Surrogate-model predictions

We ran ML-predicted HSE06 on Mg at an Al site beside substitutional Mg on the Al sublattice in α-Al2O3 and found that its pair binding energy (Mg_Al(-1) + Mg_Al(0) → Mg_Al–Mg_Al(-1)) is 0.25 eV.
We ran ML-predicted HSE06 on Sb on B's site next to interstitial Be in h-BN (P63/mmc) and found that its binding energy (positive if they attract) (Sb_B(0) + Be_i(+2) → Sb_B–Be_i(+2)) is 1.32 eV.